Ir(001)/zircon-type YVO4(110) / ML-r2SCAN+rVV10 (remark: this method failed a lab check) / work of separation (WoS): 1.28 J/m2